PrLuO3 (space group Pnma); ML-DFT (r2SCAN); effective mass of electrons 1.91 mₑ
Cd1 Sc2 Te4 (space group Fd-3m); ML-DFT (r2SCAN); r2SCAN-BTE orientationally averaged lattice thermal conductivity at 300 K in the isotopically pure limit 3.18 W/(m·K)
KHf4Se8 (space group R-3m), (0001) surface; ML-DFT (r2SCAN); work function 2.32 eV
BaMg2As2 (0001)/MgPdF6 (01-12) junction; ML-r²SCAN+rVV10 with HSE06 band edges; valence band discontinuity ΔEv (positive if higher in BaMg2As2) 3.15 eV
R-3m Sb2Te3(0001) on F-43m GaN(110); ML-r²SCAN+rVV10 with HSE06 band edges; valence band discontinuity ΔEv (positive if higher in Sb2Te3) 1.29 eV
Mg1 Ru2 Te8 (space group P1); ML-r²SCAN+rVV10 (remark: without LO-TO splitting); top zone-centre optical mode 244 cm-1
Zn2Si (110) (Fm-3m)/Xe (110) junction, lattice match 3; ML-r²SCAN+rVV10 with HSE06 band edges; valence band discontinuity ΔEv (positive if higher in Zn2Si) 3.67 eV
Be1 Ga2 N4 Si1 (space group P3m1), (0001) slab; ML-DFT (r2SCAN); valence band maximum below the vacuum level 5.47 eV
amorphous Sb9Se91; ML-hybrid DFT (HSE06) (remark: a learned potential made the glass); estimated energy gap excluding band tails 1.90 eV
Sr2RhSi (space group R3m), (11-20) surface; ML-r²SCAN+rVV10; work function 2.91 eV
La6AsO6Br3 (space group Cmcm), (100) surface, from the bulk band edges; ML-hybrid DFT (HSE06); valence band maximum below the vacuum level 4.06 eV
N1 Th3 Zr5 (space group P63/mcm); ML-DFT (r2SCAN); ρ(300 K) 101 uOhm cm
Cr4 Fe2 Ir3 Pt7 (space group Pm); ML-DFT (r2SCAN); bulk modulus 230 GPa
Ca2 Cr3 Se8 (space group P-1); ML-r²SCAN+U; estimated band gap Eg 0.00 eV
Ni3Ge on top of BP (110); ML-DFT (r2SCAN); interfacial energy 1.54 J m-2
La8ScSe10 (space group Pc); ML-r²SCAN+rVV10 (remark: without LO-TO splitting); top zone-centre optical mode 203 cm-1